# Properties predicted by machine learning for materials that may not exist

1. trigonal YMgCsCl6 [P312]: ML-r²SCAN+rVV10 effective hole mass 8 mₑ
2. orthorhombic SnNi2Er [Pnma], Ni–Sn exchange defect, charge: 0: ML-r2SCAN antisite pair formation energy (nearby sites) 1.8 eV